## a-Si0.71Al0.22Ti0.07OxNy (N/(N+O) = 0.33)
an ML model of a learned potential results
mass density: 2.69 g/cm^3

## amorphous Mg52Al26S22 oxynitride with 37% N
an ML model of a learned potential results
mass density: 3.06 g/cm^3

## a-As4Ge9Se77Si10
an ML model of a learned potential results
mass density: 3.72 g/cm^3

## a-La0.81Si0.19OxNy (N/(N+O) = 0.29)
an ML model of a learned potential results
mass density: 5.65 g/cm^3

## a-Ta0.56Si0.44OxNy (N/(N+O) = 0.36)
an ML model of a learned potential results
mass density: 5.61 g/cm^3

## a-As36Ge20S8Te36
an ML model of a learned potential results
mass density: 4.87 g/cm^3

## amorphous Ge67Ga31Se2
an ML model of a learned potential results
mass density: 4.84 g/cm^3

## a-Si0.56Al0.25Y0.19OxNy (N/(N+O) = 0.22)
an ML model of a learned potential results
mass density: 3.20 g/cm^3

## a-Sr0.59Si0.34Ti0.07O1.41
an ML model of a learned potential results
mass density: 3.86 g/cm^3

## amorphous Sr51Ge29Al20 oxide
an ML model of a learned potential results
mass density: 4.01 g/cm^3

## amorphous Sb88Ti12 oxynitride with 28% N
an ML model of a learned potential results
mass density: 5.10 g/cm^3

## amorphous Si93Y7 oxide
an ML model of a learned potential results
mass density: 2.35 g/cm^3

## amorphous Sb63Al34Mg3 oxynitride with 10% N
an ML model of a learned potential results
mass density: 4.47 g/cm^3

## amorphous As69Al31 oxide
an ML model of a learned potential results
mass density: 3.27 g/cm^3

## amorphous Mg53As47 oxynitride with 17% N
an ML model of a learned potential results
mass density: 3.63 g/cm^3

## amorphous Ge56Al44 oxynitride with 5% N
an ML model of a learned potential results
mass density: 3.36 g/cm^3

## amorphous Mg56Sb23Sr21 oxide
an ML model of a learned potential results
mass density: 3.90 g/cm^3

## a-As15Ba13Sb14Se14Te44
an ML model of a learned potential results
mass density: 5.41 g/cm^3

## amorphous Ge20Si14Ga4Te62
an ML model of a learned potential results
mass density: 4.83 g/cm^3

## a-Si0.5Mg0.38Ti0.12OxNy (N/(N+O) = 0.36)
an ML model of a learned potential results
mass density: 2.89 g/cm^3

## amorphous Ge50Si10Ga4Se36
an ML model of a learned potential results
mass density: 4.49 g/cm^3

## amorphous Ge33Ga67
an ML model of a learned potential results
mass density: 4.80 g/cm^3

## a-Y0.53Si0.47O1.735
an ML model of a learned potential results
mass density: 3.96 g/cm^3

## a-Ga15S64Sn21
an ML model of a learned potential results
mass density: 3.67 g/cm^3